Surrogate-model predictions

Within surrogate r2SCAN+rVV10, a tetragonal V3B2 (201)/cubic ZrN (100) stack is found to have a work per unit area to separate the interface into two free surfaces of 2.99 J/m^2.